Surrogate-model predictions

According to ML-r2SCAN+rVV10, the Y₄C₅(100)/SrWO₄(001) interface (remark: this method failed a lab check: work of separation) has a W_sep of 1.1 J/m².
At the ML-r2SCAN+rVV10 level, the Tc(101̄0)/BAsO₄(100) interface (remark: this method failed a lab check: work of separation) shows a W_sep of 2.2 J/m².
At the ML-r2SCAN+rVV10 level, the Pd₇Se₂(001)/CuTe(001) interface shows a W_sep of 1 J/m².
According to ML-r2SCAN+rVV10, the cubic La(100)/ZnTe(110) interface (remark: this method failed a lab check: work of separation) has a W_sep of 1.7 J/m².
According to ML-r2SCAN+rVV10, the Cu(100)/GaP(111)A interface (remark: this method failed a lab check: work of separation) has a W_sep of 1.9 J/m².
At the ML-r2SCAN+rVV10 level, the CaAg(010)/LiNbO₂(0001) interface (remark: this method failed a lab check: work of separation) shows a W_sep of 1 J/m².
According to ML-r2SCAN+rVV10, the TlCl(100)/RbNdO₂(0001) interface has a W_sep of 0.4 J/m².
According to ML-r2SCAN+rVV10, the YCo₅(0001)/BaHCl(001) interface (remark: this method failed a lab check: work of separation) has a W_sep of 0.7 J/m².
According to ML-r2SCAN+rVV10, the Cu(100)/LaSn₃(110) interface has a W_sep of 2 J/m².
At the ML-r2SCAN+rVV10 level, the FeNi₃(110)/HfRu(100) interface shows a W_sep of 4.4 J/m².
At the ML-r2SCAN+rVV10 level, the ScAl₃(100)/MoC(101̄0) interface shows a W_sep of 4.4 J/m².
According to ML-r2SCAN+rVV10, the MgPd(111)/Ti₂AlC(0001) interface has a W_sep of 3.5 J/m².
According to ML-r2SCAN+rVV10, the In₄Se₃(010)/MgAl₂O₄(100) interface has a W_sep of 1 J/m².
According to ML-r2SCAN+rVV10, the BaNb₇O₉(001)/MoN(101̄0) interface has a W_sep of 1.9 J/m².
According to ML-r2SCAN+rVV10, I4/mcm Co2B(110) on P21/m V2O5(001) (remark: this method failed a lab check: work of separation) has a W_sep of 2.1 J/m².
According to ML-r2SCAN+rVV10, the PdCu₃(100)/LaSeF(101̄0) interface (remark: this method failed a lab check: work of separation) has a W_sep of 0.5 J/m².